Machine-learning estimates, not calculations

crystal & theory & interfacial work of separation [J/m²] \\
\hline
CuAu3(110) covered by LaSn3(110) & ML-estimated r2SCAN+rVV10 & 2.49 \\